Estimates, from a fitted model

Columns: ML-estimated volume per atom V₀ [Å³]; ML-estimated polycrystalline bulk modulus [GPa]; ML-estimated thermal conductivity [W/(m K)]; ML-estimated Debye temperature θ_D [K]; ML-estimated enthalpy of formation [eV/at.]
Ti₀.₉Zr₀.₁ (Pnnm, no. 58), 18.16, 100, 14.9, 360, -0.06
ZnCuO₂, 10.76, 125, 6.4, 390, -1.27
Cr0.3Sc0.7VMoO7 (P-1), 14.52, 59, 2.29, 380, -2.45
Eu₀.₉₄Cr₀.₀₆, 45.3, 12.6, 1.09, 120, -0.04
Cs2KLaF6, 22.2, 29.8, 0.97, 220, -3.55
FeGe₆SCl₂O₃, 20.8, 31.5, 1.69, 250, -0.88
DyNdSe₃, 25.7, 71, 1.15, 230, -2.13
Mn₂CoSmO₈, 12.08, 112, 3.32, 430, -2.05